Machine-learning estimates, not calculations

surrogate r²SCAN+rVV10 run on monoclinic TaSb2(10-1)/cubic VN(100) junction finished: work of separation = 1.1 J/m2
surrogate r²SCAN+rVV10 run on CsCl-type SmRh(110)/rhombohedral KErTe2(10-14) junction (remark: this method failed a lab check: work of separation) finished: work of separation = 1.15 J/m2
surrogate r²SCAN+rVV10 run on β′-NbRu(101)/trigonal Te(10-10) junction (remark: this method failed a lab check: work of separation) finished: work of separation = 2.85 J/m2
surrogate r²SCAN+rVV10 run on L21 Co2FeAl(110)/cubic Ca(100) junction finished: work of separation = 2.37 J/m2
surrogate r²SCAN+rVV10 run on Fd-3m MgCu2(111) on P-62m Pd2Si(0001) finished: work of separation = 2.85 J/m2
surrogate r²SCAN+rVV10 run on R-3m Bi(0001) on R-3m KLaTe2(0001) (remark: this method failed a lab check: work of separation) finished: work of separation = 0.25 J/m2
surrogate r²SCAN+rVV10 run on P42/mnm SnO2(101) on Fd-3m CoAl2O4(111) finished: work of separation = 2.18 J/m2
surrogate r²SCAN+rVV10 run on hexagonal ZrB2(10-11)/orthorhombic BaAg2(011) junction finished: work of separation = 1.74 J/m2
surrogate r²SCAN+rVV10 run on tetragonal Hf5Te4(110)/tetragonal Ta2B(101) junction finished: work of separation = 2.55 J/m2
surrogate r²SCAN+rVV10 run on rhombohedral YOF(0001)/tetragonal BiOCl(001) junction finished: work of separation = 0.24 J/m2
surrogate r²SCAN+rVV10 run on orthorhombic CaCl2(010)/tetragonal Zr3GeO8(001) junction finished: work of separation = 0.58 J/m2
surrogate r²SCAN+rVV10 run on cubic NbO(100)/CsCl-type ThTe(100) junction finished: work of separation = 3.02 J/m2
surrogate r²SCAN+rVV10 run on tetragonal ZrSiS(001)/hexagonal Nb3Se4(11-20) junction finished: work of separation = 0.47 J/m2
surrogate r²SCAN+rVV10 run on cubic YB12(110)/β-W(100) junction finished: work of separation = 5.2 J/m2
surrogate r²SCAN+rVV10 run on tetragonal CuGaS2(103)/tetragonal Ba2HfS4(001) junction finished: work of separation = 0.7 J/m2
surrogate r²SCAN+rVV10 run on anti-ThCr2Si2-type Gd2BiO2(101)/hexagonal Ti2AlC(0001) junction finished: work of separation = 2.95 J/m2
surrogate r²SCAN+rVV10 run on Fd-3m ZrW2(110) on I4/mmm TiH2(101) finished: work of separation = 3.18 J/m2
surrogate r²SCAN+rVV10 run on tetragonal TiSb2(110)/tetragonal SrCu2O2(100) junction (remark: this method failed a lab check: work of separation) finished: work of separation = 1.1 J/m2
surrogate r²SCAN+rVV10 run on trigonal Ta2C(10-10)/orthorhombic Nb2C(201) junction finished: work of separation = 6.22 J/m2
surrogate r²SCAN+rVV10 run on rhombohedral Ti5Al2C3(0001)/cubic ScAs(100) junction finished: work of separation = 3.05 J/m2
surrogate r²SCAN+rVV10 run on P4/mmm PdHg(111) on Cmcm NiB(010) finished: work of separation = 2.62 J/m2
surrogate r²SCAN+rVV10 run on cubic NbO(100)/tetragonal TaMoN(001) junction finished: work of separation = 4.09 J/m2
surrogate r²SCAN+rVV10 run on tetragonal BaS3(100)/cubic MgSe(100) junction finished: work of separation = 0.38 J/m2
surrogate r²SCAN+rVV10 run on I4/mmm TiH2(101) on P6/mmm LaCu2(10-10) finished: work of separation = 1.85 J/m2
surrogate r²SCAN+rVV10 run on cubic LaMg(100)/SiO2(001) [P41212] junction (remark: this method failed a lab check: work of separation) finished: work of separation = 2.91 J/m2
surrogate r²SCAN+rVV10 run on cubic InSb(111)A/rhombohedral RbDyO2(0001) junction finished: work of separation = 0.32 J/m2
surrogate r²SCAN+rVV10 run on trigonal TiTe2(0001)/β-BaCu4S3(010) junction (remark: this method failed a lab check: work of separation) finished: work of separation = 0.49 J/m2
surrogate r²SCAN+rVV10 run on monoclinic NbSb2(10-1)/hcp Os(0001) junction finished: work of separation = 2.6 J/m2
surrogate r²SCAN+rVV10 run on R-3m RbErO2(10-14) on P21/m PbTi3O7(100) finished: work of separation = 0.96 J/m2
surrogate r²SCAN+rVV10 run on tetragonal Ta2B(001)/tetragonal TiAl(001) junction finished: work of separation = 5.7 J/m2
surrogate r²SCAN+rVV10 run on cubic Rb2Se(111)/1:2 ordered perovskite Ba3MgNb2O9(0001) junction finished: work of separation = 0.97 J/m2
surrogate r²SCAN+rVV10 run on orthorhombic Cu2SnTe3(121)/rhombohedral Bi2Te2Se(0001) junction (remark: this method failed a lab check: work of separation) finished: work of separation = 0.26 J/m2